| formula | functional | remark | mass density (ρ) [g cm⁻³] |
|---|---|---|---|
| amorphous 56.5ZnO–34.8SnO₂–8.7Ga₂O₃ (mol%) | ML-r²SCAN+rVV10 | a learned potential made the glass | 5.99 |